ML estimates for possibly hypothetical materials (not calculations).

formula; functional; remark; E [GPa]
melt-quenched amorphous Hf15.7Ti13Zr4.7O66.7; ML-r²SCAN+rVV10; a learned potential made the glass; 137
melt-quenched amorphous Zr–Al–O–N (28.8 at.% Zr, 7.7 at.% Al, 52.1 at.% O and 11.4 at.% N); ML-r²SCAN+rVV10; a learned potential made the glass; 147
a-NiZrCo (atomic ratio Ni:Zr:Co = 63:19:18); ML-r²SCAN; "a learned potential made the glass; the modulus is about 15% above a fully relaxed glass's"; 124
melt-quenched amorphous Mg43.4Nb3.8O52.8; ML-r²SCAN+rVV10; a learned potential made the glass; 124
amorphous Fe28Al30Co23B19; ML-r²SCAN; "a learned potential made the glass; the modulus is about 15% above a fully relaxed glass's"; 167
amorphous Si77Fe23 oxide; ML-r²SCAN+rVV10; a learned potential made the glass; 63
melt-quenched amorphous Si–Al–O–N (32.6 at.% Si, 5.8 at.% Al, 37 at.% O and 24.6 at.% N); ML-r²SCAN+rVV10; a learned potential made the glass; 147
melt-quenched amorphous Al31.6P6O62.4; ML-r²SCAN+rVV10; a learned potential made the glass; 132